Surrogate-model predictions

We ran surrogate hybrid DFT (HSE06) on the Si-I pair (Si_Hf–I_O) in monoclinic hafnium oxide (P21/c) (remark: shallow levels aren't counted) and found that its transition level above valence band (+7/+5) is 0.23 eV. We ran estimated hybrid DFT (HSE06) on the Ta-Sc pair (Ta_Ga–Sc_Ga) in gallium arsenide (GaAs) (remark: shallow levels aren't counted) and found that its transition level above valence band (+2/+1) is 0.6 eV. We ran ML-estimated hybrid DFT (HSE06) on the Ni-Ga pair (Ni_i–Ga_O) in disilicon dinitride oxide (Si2N2O) (Cmc21) (remark: shallow levels aren't counted) and found that its transition level above valence band (-2/-3) is 5.84 eV. When the Se-Ga pair (Se_N–Ga_Si) in beta-silicon nitride is calculated with estimated hybrid DFT (HSE06) (remark: shallow levels aren't counted), the transition level above valence band (0/-2) is 5.23 eV.